KAg2BO3 (space group Pnma)
functional: ML-DFT (r2SCAN)
remark: without LO-TO splitting
highest-frequency Γ mode without LO–TO splitting: 1333 cm^-1

O₈Pt₃Sr₂ (space group C2/m)
functional: ML-DFT (r2SCAN)
remark: without LO-TO splitting
highest-frequency Γ mode without LO–TO splitting: 632 cm^-1